Predictions of a model fitted to DFT for possibly hypothetical materials:

Q: What does ML-HSE06 hybrid DFT give for a (10-14) slab of rhombohedral Ba4NiO6 in R-3c (from the bulk band edges)?
A: The VBM depth below vacuum is 3.85 eV.

Q: What does ML-HSE06 with spin–orbit coupling give for the interface of In0.1875Al0.0625Ga0.75As with Al0.125Ga0.875As0.9375P0.0625 grown on GaAs(001) (remark: this method failed a lab check)?
A: The conduction band discontinuity ΔE_c (positive if higher in Al0.125Ga0.875As0.9375P0.0625) is 0.24 eV.